1. a-ZrO2–WNb interface, with 4.5 interfacial O atoms per nm²: ML-DFT (r2SCAN) (remark: a learned potential made the glass; this method failed a lab check) effective metal work function 4.0 eV